Pt (110)/BiOCl monolayer junction / ML-r2SCAN+rVV10 with HSE06 band edges (remark: this method failed a lab check) / n-SBH 0.00 eV
monolayer SnS on VS2 / ML-r2SCAN+rVV10 with HSE06 band edges (remark: this method failed a lab check) / n-SBH 1.83 eV
Ni (111)/WSSe monolayer (S side down) junction / ML-r2SCAN+rVV10 with HSE06 band edges (remark: this method failed a lab check) / n-SBH 0.69 eV
Cu (110)/GaS monolayer junction / ML-r2SCAN+rVV10 with HSE06 band edges (remark: this method failed a lab check) / n-SBH 0.51 eV
Pt (111)/Bi2Te3 monolayer junction / ML-r2SCAN+rVV10 with HSE06 band edges (remark: this method failed a lab check) / n-SBH -0.46 eV
monolayer ZrSe2 on TiN(110) / ML-r2SCAN+rVV10 with HSE06 band edges (remark: this method failed a lab check) / n-SBH 0.21 eV
Ru (10-10)/HfS2 monolayer junction / ML-r2SCAN+rVV10 with HSE06 band edges (remark: this method failed a lab check) / n-SBH 0.56 eV
NbN (100)/GeSe monolayer junction / ML-r2SCAN+rVV10 with HSE06 band edges (remark: this method failed a lab check) / n-SBH 0.46 eV
RuO2 (110)/SnO monolayer junction / ML-r2SCAN+rVV10 with HSE06 band edges (remark: this method failed a lab check) / n-SBH 2.32 eV
Nb2CS2/WSSe monolayer (Se side down) junction / ML-r2SCAN+rVV10 with HSE06 band edges (remark: this method failed a lab check) / n-SBH 1.97 eV
Ni (100)/SnO monolayer junction / ML-r2SCAN+rVV10 with HSE06 band edges (remark: this method failed a lab check) / n-SBH 1.87 eV
Al (111)/Bi2Se3 monolayer junction / ML-r2SCAN+rVV10 with HSE06 band edges (remark: this method failed a lab check) / n-SBH -0.86 eV
Sb (01-12)/WS2 monolayer junction / ML-r2SCAN+rVV10 with HSE06 band edges (remark: this method failed a lab check) / n-SBH 0.52 eV
VS2/Bi2Te3 monolayer junction / ML-r2SCAN+rVV10 with HSE06 band edges (remark: this method failed a lab check) / n-SBH 0.26 eV
monolayer SnSe on PdTe2 / ML-r2SCAN+rVV10 with HSE06 band edges (remark: this method failed a lab check) / n-SBH 1.09 eV
monolayer MoSi2N4 on NiSi2(110) / ML-r2SCAN+rVV10 with HSE06 band edges (remark: this method failed a lab check) / n-SBH 0.93 eV
monolayer ZrS3 on NbS2 / ML-r2SCAN+rVV10 with HSE06 band edges (remark: this method failed a lab check) / n-SBH 1.46 eV
Tl (0001)/InSe monolayer junction / ML-r2SCAN+rVV10 with HSE06 band edges (remark: this method failed a lab check) / n-SBH 0.04 eV
NbSe2/WSe2 monolayer junction / ML-r2SCAN+rVV10 with HSE06 band edges (remark: this method failed a lab check) / n-SBH 1.85 eV
monolayer SnO on HfN(100) / ML-r2SCAN+rVV10 with HSE06 band edges (remark: this method failed a lab check) / n-SBH 1.26 eV
Sb (01-12)/h-BN monolayer junction / ML-r2SCAN+rVV10 with HSE06 band edges (remark: this method failed a lab check) / n-SBH 3.00 eV
TiC (100)/SnS monolayer junction / ML-r2SCAN+rVV10 with HSE06 band edges (remark: this method failed a lab check) / n-SBH 1.35 eV
monolayer Bi2Te3 on W(110) / ML-r2SCAN+rVV10 with HSE06 band edges (remark: this method failed a lab check) / n-SBH -0.61 eV
Pd (100)/SnO monolayer junction / ML-r2SCAN+rVV10 with HSE06 band edges (remark: this method failed a lab check) / n-SBH 2.08 eV